Estimates, from a fitted model

Columns: ML-estimated temperature of fusion [K]; ML-estimated characteristic Debye temperature [kelvins]; ML-estimated bulk modulus [GPa]; ML-estimated highest phonon frequency [cm^-1]; ML-estimated hardness H [GPa]
GaRbSe2 (C2/c), 1100 169 23.1 272 1.15
Br6 Cs3 Pr1, 1000 115 13.2 166 0.454
Nb1 O5 Ta1, 2000 387 124 989 7.8
VAu2Se2SBr5, 520 122 15.5 453 0.95
F₂, 78 157 4.01 1108 0.52
Ba2EuZnSn2, 1300 192 31.7 167 1.93
Gd2Au, 1400 170 61 128 1.96
Ce1 Na2 P2 S7 (C2, no. 5), 1000 245 27.0 591 1.82